cubic Sn (#225), dilute Te impurity | ML-r2SCAN | heat of solution from its element: -0.07 eV
cubic ZnBe₃Se₄ (#215), missing beryllium atom, at the defect's most favorable μ limit | ML-r²SCAN with HSE06 band edges (remark: further charges may be stable) | formation energy with Fermi level in mid gap: 0.26 eV
tetragonal InNbO₄(100) surface (#80) | ML-r2SCAN | ionization energy: 7.42 eV
orthorhombic RbMg₂AlSbN₅ (#55) | ML-r²SCAN+rVV10 | hole mass: 2.11 m_e
trigonal RbCo₂NpBr₆ (#164) | ML-HSE06 | predicted band gap: 2.75 eV
NiRh2S4 (Fd-3m), S migration by the interstitial mechanism, path: the easiest | ML-r²SCAN on a learned potential's paths | migration barrier: 0.46 eV
amorphous Ge₁₆As₅Te₇₉ | an ML model of a learned potential | density: 5.42 g/cm³
orthorhombic MoCoIr₂ (#63) | ML-r2SCAN | plasma frequency: 3.29 eV
Ta₂C (0001) grown on Mg₃Sb₂ (0001) | ML-r²SCAN+rVV10 (remark: this method failed a lab check) | work of separation: 2.25 J/m²
ML GaTe contacted by CuZn (110) | ML-r²SCAN+rVV10 with HSE06 band edges (remark: this method failed a lab check) | electron barrier: 0.58 eV
cubic SrTe(100) surface (#225), from the bulk band edges | ML-HSE06 | ionization energy: 4.90 eV
monoclinic Rb₂PbIn₂O₆ (#12) | ML-HSE06 | predicted band gap: 3.05 eV
orthorhombic ZrBe₂O₄ (#40) | ML-r2SCAN | static dielectric constant: 13.5
monoclinic Cu₄BaNb₅O₁₅(100) surface (#12) | ML-r2SCAN | adsorption energy of F by r2SCAN: -1.63 eV
amorphous Si₀.₆₄Sc₀.₁₉Ta₀.₁₇O₁.₂₁₁N₀.₅₁₉ | an ML model of a learned potential | density: 3.83 g/cm³
cubic PtBiO (#198), neutral missing platinum atom, in the platinum-rich limit | ML-r2SCAN | formation energy: -0.10 eV
HfNi2Ga on BP(110) | ML-r2SCAN | interface energy: 1.30 J/m²
amorphous SiO2/HfO2 with an oxide layer of 75% B and 25% Pr | ML-r2SCAN (remark: a learned potential made the glass; this method failed a lab check; the HfO2 is largely crystalline) | threshold shift: -0.330 V
V6MnGe (P4/mmm), (112) surface | ML-r2SCAN | work function: 4.55 eV
Hf2TaSb6W4 (Cmcm) | ML-PBEsol | predicted band gap: 0.00 eV
WN (10-10) grown on Ac (100) | ML-r²SCAN+rVV10 (remark: this method failed a lab check) | work of separation: 2.34 J/m²
Pnma Sr2Sn(100) on Cmc21 Zn2PN3(100) | ML-r²SCAN+rVV10 (remark: this method failed a lab check) | work of separation: 1.34 J/m²
monoclinic Ca₂MgWO₆ (#14), cobalt atom occupying an oxygen lattice site | ML-r²SCAN with HSE06 band edges (remark: further charges may be stable) | transition level above valence band (0/-1): 3.78 eV
Y2Ag (P-4m2), Ag and Y on each other's sites, charge: 0 | ML-r2SCAN | energy to exchange two nearby atoms: 1.67 eV
cubic InPdZn₆ (#225) | ML-r2SCAN | formation energy: -0.10 eV/atom
CdZnTe₂ (110) contacted by ScSb | ML-r2SCAN | interface energy: 0.10 J/m²
tetragonal CuFeCl₄(110) surface (#112) | ML-r²SCAN+rVV10 | surface energy: 0.23 J/m2
CdZnTe2 (Cm), F on Te's site, in the growth that favours it most | ML-r²SCAN+rVV10 with HSE06 band edges (remark: further charges may be stable) | formation energy with Fermi level in mid gap: 1.52 eV
Mg2BiNbO6 (R-3), (11-20) surface | ML-r2SCAN | ionization energy: 6.30 eV
YMgSn (I4/mmm) | ML-r2SCAN | shear modulus: 42.4 GPa
cubic WCrMnAl (#216) | ML-r2SCAN | predicted band gap: 0.00 eV
bilayer FeMnS4 | ML-r²SCAN+rVV10 (remark: this method failed a lab check) | work of separation: 0.426 J/m²